Within ML-DD-RSH-CAM, S vacancy in Sr2CuGaO3S (P4/nmm) (remark: further charges may be stable) is found to have a (+/0) donor level above the valence band of 1.19 eV.
Within ML-DFT (r2SCAN), Y3In4Sn2P3O22 (P-62m) (remark: without LO-TO splitting) is found to have a highest optical phonon frequency at Γ of 1043 1/cm.
Within ML-DFT (r2SCAN), monoclinic Bi4B6O15 (C2/c, No. 15) is found to have a static εr of 20.5.
Within ML-DFT (r2SCAN), a (211)-oriented tetragonal Co2ZrY2 surface (P4/mbm, No. 127) is found to have an E_vac − EF of 3.29 eV.
Within ML-DFT (r2SCAN), the (20-1) surface of Cd2Si2As3P (C2) is found to have an E_surf of 0.71 J m⁻².
monoclinic Sn2Nb7YK2O22 (Pc, No. 7) (temperature: 300) was studied in ML-DFT (r2SCAN), where its direction-averaged phonon thermal conductivity of the isotopically pure crystal at 300 K from the Boltzmann transport equation with r2SCAN equals 1.51 W/m·K.
A missing P atom (VP) in monoclinic ZnP2 (P21/c, No. 14) (at the allowed chemical potentials that minimize its formation energy) was studied in ML-r2SCAN with HSE06 band edges (remark: further charges may be stable), where its formation energy ΔEf with the Fermi level at the center of the bandgap equals 2.13 eV.
the NiInGaS4 bilayer was studied in ML-r2SCAN+rVV10 (remark: this method failed a lab check), where its separation work equals 0.326 J m⁻².
Ta2O5(110) covered by Au(111) was studied in ML-r2SCAN+rVV10 with HSE06 band edges, where its electron injection barrier equals 2.71 eV.
Within ML-DFT (r2SCAN), Cs7HfSn4Pd8 (P-1) is found to have a formation enthalpy of -0.37 eV per atom.
a-S52As48 was studied in ML-r2SCAN+rVV10 (remark: a learned potential made the glass), where its Young's modulus of elasticity equals 15.5 GPa.
monoclinic Rh6Bi2O9 (C2, No. 5) was studied in ML-r2SCAN+rVV10, where its shear elastic modulus equals 52 GPa.
Within ML-r2SCAN+rVV10 with HSE06 band edges, α-silicon nitride-type Si3N4(0001) covered by Sn(100) is found to have an electron injection barrier of 4.04 eV.
Within ML-DFT (r2SCAN), a (011)-oriented orthorhombic Pd2Mg5Ca surface (Immm, No. 71) is found to have an E_surf of 0.85 J m⁻².
A dilute In solute in Al (Fm-3m) was studied in ML-DFT (r2SCAN), where its solution energy referenced to the solute's elemental chemical potential equals 0.82 eV.
F on S's site in HfS3 (Cmcm) was studied in ML-hybrid DFT (HSE06) (remark: further charges may be stable), where its (+/0) donor level above the valence band equals 1.61 eV.